Within ML-DFT-r2SCAN, hexagonal Mn4ScMgHfB8 in #191 is found to have a ħω_p (r²SCAN) of 2.61 eV.